Estimates, from a fitted model

Columns: ML-estimated ΔH_f [eV atom⁻¹]; ML-estimated volume per atom [Å³]; ML-estimated melting temperature [K]; ML-estimated Debye temperature [kelvin]
GeO is -1.4, 15.04, 1023, 380
GaGe is -0.01, 21.0, 505, 290
NaZnAs2O6 is -1.7, 12.20, 1134, 420
Zr2Pd3 is -0.78, 17.46, 1645, 230
RbPV2O7 is -2.6, 13.88, 1334, 400
Na2H2SO5 is -1.7, 11.37, 733, 390
cubic CoRu2 (No. 227) is 0.08, 12.87, 1832, 480
LiH2FO is -1.9, 7.94, 600, 510
cubic FeLa2O4 (No. 227) is -3.1, 14.27, 1995, 380
monoclinic Cd5Si (No. 12) is 0.04, 21.0, 576, 170
Ga6Au is -0.11, 18.39, 505, 240
GeW3 is 0.00, 15.20, 2570, 410
Gd4Tb3 is -0.08, 32.5, 1427, 170
Cu2Cr3SbS8 is -0.68, 17.91, 1260, 320
Ba2AlF7 is -4.1, 15.05, 1263, 310
Tm0.24Ir0.72Te is -0.52, 22.2, 1717, 210